Estimates for ideal, clean interfaces

Compound & Method & Remark & Work of separation [J/m^2] \\
\hline
Pnma LaLuO3(100) on I41/a BaWO4(001) & surrogate r²SCAN+rVV10 & - & 1.02 \\
bct In(101)/cubic GeTe(110) & surrogate r²SCAN+rVV10 & this method failed a lab check: work of separation & 0.67 \\
hexagonal Tc(10$\bar{1}$1)/orthorhombic K$_{2}$Se$_{3}$(110) & surrogate r²SCAN+rVV10 & this method failed a lab check: work of separation & 2.66 \\
tetragonal ZnF$_{2}$(110)/tetragonal Ba$_{2}$ZnN$_{2}$(101) & surrogate r²SCAN+rVV10 & - & 0.7 \\
P4/mcc NbTe4(100) on I-43d Cu15Si4(100) & surrogate r²SCAN+rVV10 & - & 1.22 \\
tetragonal Hf$_{5}$Te$_{4}$(110)/tetragonal TaP(001) & surrogate r²SCAN+rVV10 & - & 2.59 \\
γ-Ni(111)/3C-Ag(110) & surrogate r²SCAN+rVV10 & - & 2.48 \\
rhombohedral Pd$_{20}$Te$_{7}$(11$\bar{2}$0)/monoclinic Ta$_{2}$O$_{5}$(110) & surrogate r²SCAN+rVV10 & this method failed a lab check: work of separation & 0.88 \\
CuAu(101)–Mo$_{2}$C(110) (ζ-Fe2N structure) interface & surrogate r²SCAN+rVV10 & this method has passed no lab check, and failed one on pairs that react & 3.22 \\
tetragonal Hf$_{3}$Si$_{2}$(100)/tetragonal CuGaTe$_{2}$(110) & surrogate r²SCAN+rVV10 & this method failed a lab check: work of separation & 2 \\
P4/mbm YB4(110) on P6222 NbSi2(0001) & surrogate r²SCAN+rVV10 & - & 3.32 \\
La(111)–Si$_{3}$N$_{4}$(10$\bar{1}$0) (α-silicon nitride structure) interface & surrogate r²SCAN+rVV10 & this method failed its lab check & 3.4 \\
rutile-type RuO$_{2}$(100)/rhombohedral perovskite LaCuO$_{3}$(10$\bar{1}$4) & surrogate r²SCAN+rVV10 & - & 2.45 \\
cubic CoSi(100)/hexagonal Ho(0001) & surrogate r²SCAN+rVV10 & - & 3.72 \\
orthorhombic V$_{6}$Si$_{5}$(011)/tetragonal Ba$_{4}$As$_{2}$O(110) & surrogate r²SCAN+rVV10 & this method failed a lab check: work of separation & 1.41 \\
trigonal ZrTe$_{2}$(0001)/hexagonal BaAgP(0001) & surrogate r²SCAN+rVV10 & this method failed a lab check: work of separation & 0.68 \\
TiN(001)–Li$_{2}$CO$_{3}$(001) (zabuyelite structure) interface & surrogate r²SCAN+rVV10 & this method failed a lab check: a work of adhesion's change between two substrates & 0.54 \\
Im-3m Cr(100) on Pm-3n Mo3Ge(111) & surrogate r²SCAN+rVV10 & - & 4.06 \\
cubic ZrMo$_{2}$(100)/orthorhombic Cu$_{2}$GeTe$_{3}$(101) & surrogate r²SCAN+rVV10 & - & 3.29 \\
hexagonal Ta$_{2}$AlC(0001)/cubic SrO(100) & surrogate r²SCAN+rVV10 & this method failed a lab check: work of separation & 1.16 \\
Bi(0001)–C-ended Ti$_{3}$AlC(111) (antiperovskite structure) interface & surrogate r²SCAN+rVV10 & this method has passed no lab check, and failed one on pairs that react & 1.11 \\
cubic LaSe(100)/rhombohedral MgTiO$_{3}$(0001) & surrogate r²SCAN+rVV10 & this method failed a lab check: work of separation & 1.5 \\
Ce(111) on CaTiO3(001) (orthorhombic perovskite structure) & surrogate r²SCAN+rVV10 & this method failed a lab check: a work of adhesion's change between two substrates & 1.79 \\
tetragonal Zr$_{3}$Te(110)/orthorhombic InGaN$_{2}$(010) [wurtzite (10-10)] & surrogate r²SCAN+rVV10 & this method failed a lab check: work of separation & 3.63 \\
W(110)–NiGe(111) (MnP structure) interface & surrogate r²SCAN+rVV10 & this method has passed no lab check, and failed one on pairs that react & 4.18 \\
Mn5Si3-type Ti$_{5}$Si$_{3}$(10$\bar{1}$0)/orthorhombic LiB$_{3}$O$_{5}$(100) & surrogate r²SCAN+rVV10 & this method failed a lab check: work of separation & 1.44 \\
Pm-3m RuAl(111) on Fd-3m LaNi2(100) & surrogate r²SCAN+rVV10 & - & 3.94 \\
γ-Ni(100)/trigonal CaO$_{2}$H$_{2}$(0001) & surrogate r²SCAN+rVV10 & this method failed a lab check: work of separation & 0.44 \\
Cmcm NbB(001) on Fm-3m MgO(100) & surrogate r²SCAN+rVV10 & this method failed a lab check: work of separation & 1.47 \\
TaN(10$\bar{1}$0) (P$\bar{6}$m2)/full-Heusler Co$_{2}$FeAl(111) & surrogate r²SCAN+rVV10 & - & 2.7 \\
Pd(111)–KCl(001) (rock salt structure) interface & surrogate r²SCAN+rVV10 & this method failed a lab check: a work of adhesion's change between two substrates & 0.53 \\
MAX-phase Ti$_{2}$GaN(0001)/cubic Nb$_{3}$Pt(110) & surrogate r²SCAN+rVV10 & - & 5.06 \\